# Learned estimates of DFT results for known or invented materials (not first-principles results)

[ML-r²SCAN+rVV10] P63/mcm Zr5Al3C(0001) on P-3m1 Ag2F(01-11) (remark: this method failed a lab check): ideal work of separation (W_sep) = 3.17 J m-2
[ML-r²SCAN+rVV10] Pm-3m TaIr3(111) on P63mc CdSe(11-20) (remark: this method failed a lab check): ideal work of separation (W_sep) = 1.88 J m-2
[ML-r²SCAN+rVV10] face-centered cubic Pt(100) on top of PuBr3-type DyCl3(001) (remark: this method failed a lab check): ideal work of separation (W_sep) = 0.62 J m-2
[ML-r²SCAN+rVV10] Fm-3m Pt(111) on Fm-3m PbSe(100) (remark: this method failed a lab check): ideal work of separation (W_sep) = 1.65 J m-2
[ML-r²SCAN+rVV10] cubic CuI(110) on top of orthorhombic BaPdS2(110) (remark: this method failed a lab check): ideal work of separation (W_sep) = 0.40 J m-2
[ML-r²SCAN+rVV10] rhombohedral As(0001) on top of cubic BaMoO3(100) (remark: this method failed a lab check): ideal work of separation (W_sep) = 1.01 J m-2
[ML-r²SCAN+rVV10] orthorhombic PtSi(100) on top of cubic Li2S(111) (remark: this method failed a lab check): ideal work of separation (W_sep) = 0.87 J m-2
[ML-r²SCAN+rVV10] cubic YZn(111) on top of rhombohedral InF3(10-14) (remark: this method failed a lab check): ideal work of separation (W_sep) = 3.67 J m-2